Surrogate-model predictions

Task: estimate the estimated r2SCAN result for W diffusing interstitially in zinc-blende CdTe (q = +2).
Answer: migration barrier 1.03 eV

Task: estimate the ML-HSE06 result for Cr diffusing interstitially in rhombohedral YOF (q = +1).
Answer: migration barrier 2.09 eV

Q: What does ML-r2SCAN give for diffusion of the Te<sub>Se</sub>-V<sub>Se</sub> complex in zinc-blende ZnSe (q = +2)?
A: The migration barrier is 1.89 eV.

Task: estimate the surrogate r2SCAN result for diffusion of the W<sub>Ti</sub>-V<sub>Ti</sub> complex in rock-salt TiC.
Answer: migration barrier 5.59 eV

Q: What does ML-r2SCAN give for Hf migration by the interstitial mechanism in ZnTe (F-43m) (zinc-blende, charge +1)?
A: The migration barrier is 1.62 eV.

Q: What does ML-estimated HSE06 give for diffusion of the O<sub>C</sub>-V<sub>C</sub> complex in 3C-SiC (q = 0)?
A: The migration barrier is 4.05 eV.

Q: What does surrogate r2SCAN give for Nb migration by the interstitial mechanism in Al2O3 (R-3c) (corundum, charge +2)?
A: The migration barrier is 3.05 eV.

Q: What does ML-r2SCAN give for Ru diffusing interstitially in zinc-blende InP (q = +1)?
A: The migration barrier is 0.81 eV.

Q: What does estimated HSE06 give for Si diffusing interstitially in anatase TiO<sub>2</sub> (q = +2)?
A: The migration barrier is 1.38 eV.

Q: What does estimated HSE06 give for vanadium diffusing interstitially in rutile SnO<sub>2</sub> (q = +2)?
A: The migration barrier is 0.99 eV.

Task: estimate the ML-r2SCAN result for Au diffusing interstitially in tetragonal ZrO<sub>2</sub> (q = +3).
Answer: migration barrier 2.26 eV

Q: What does surrogate r2SCAN give for W diffusing interstitially in zircon-type HfSiO<sub>4</sub> (q = 0)?
A: The migration barrier is 1.17 eV.

Q: What does ML-predicted r2SCAN give for As migration by the interstitial mechanism in WS2 (P63/mmc) (bulk 2H, charge +1)?
A: The migration barrier is 0.95 eV.

Task: estimate the ML-r2SCAN result for Ta migration by the interstitial mechanism in BeO (P63mc) (wurtzite, charge +1).
Answer: migration barrier 1.84 eV

Q: What does ML-estimated r2SCAN give for vacancy-mediated vanadium diffusion on the C sublattice in diamond-cubic C (q = 0)?
A: The migration barrier is 7.76 eV.

Q: What does estimated r2SCAN give for vanadium diffusing interstitially in monoclinic HfO<sub>2</sub> (q = +5)?
A: The migration barrier is 2.15 eV.

Q: What does ML-estimated r2SCAN give for Sb migration by the vacancy mechanism in Au (Fm-3m) (fcc, on Au's site, paired with a vacancy of Au)?
A: The migration barrier is 0.63 eV.

Task: estimate the ML-predicted r2SCAN result for diffusion of the Fe<sub>In</sub>-V<sub>In</sub> complex in bixbyite In<sub>2</sub>O<sub>3</sub> (q = +2).
Answer: migration barrier 2.88 eV

Q: What does surrogate HSE06 give for diffusion of the I<sub>F</sub>-V<sub>F</sub> complex in orthorhombic YF<sub>3</sub> (q = +3)?
A: The migration barrier is 1.86 eV.

Q: What does estimated r2SCAN give for Nb diffusing interstitially in rhombohedral LaAlO<sub>3</sub> (q = +5)?
A: The migration barrier is 3.31 eV.

Task: estimate the ML-predicted r2SCAN result for Pd diffusing interstitially in cuprite Cu<sub>2</sub>O (q = 0).
Answer: migration barrier 0.39 eV

Q: What does ML-predicted r2SCAN give for Pt migration by the interstitial mechanism in LiTaO3 (R3c) (rhombohedral, charge 0)?
A: The migration barrier is 1.29 eV.

Task: estimate the ML-estimated HSE06 result for Ni diffusing interstitially in bulk 2H-MoS<sub>2</sub> (q = +1).
Answer: migration barrier 0.59 eV

Task: estimate the ML-HSE06 result for Pt diffusing interstitially in β-Ga<sub>2</sub>O<sub>3</sub> (q = +4).
Answer: migration barrier 1.56 eV

Task: estimate the surrogate r2SCAN result for Ta migration by the interstitial mechanism in La2O3 (P-3m1) (hexagonal, charge +5).
Answer: migration barrier 1.94 eV

Q: What does ML-r2SCAN give for diffusion of the O<sub>Ta</sub>-V<sub>Ta</sub> complex in WC-type TaN?
A: The migration barrier is 3.8 eV.

Task: estimate the ML-estimated HSE06 result for K diffusing interstitially in hexagonal BN (q = +1).
Answer: migration barrier 0.45 eV

Q: What does surrogate r2SCAN give for Co migration by the interstitial mechanism in SnO (P4/nmm) (tetragonal, charge +2)?
A: The migration barrier is 0.66 eV.

Task: estimate the ML-predicted r2SCAN result for diffusion of the Nb<sub>N</sub>-V<sub>N</sub> complex in rock-salt TiN.
Answer: migration barrier 3.74 eV

Q: What does ML-estimated r2SCAN give for vanadium diffusing interstitially in zircon-type ZrSiO<sub>4</sub> (q = +2)?
A: The migration barrier is 0.85 eV.

Task: estimate the surrogate r2SCAN result for Cu diffusing interstitially in bixbyite Sc<sub>2</sub>O<sub>3</sub> (q = +1).
Answer: migration barrier 0.71 eV

Task: estimate the estimated r2SCAN result for F migration by the vacancy mechanism in AlAs (F-43m) (zinc-blende, on As's site, paired with a vacancy of As, charge +3).
Answer: migration barrier 2.34 eV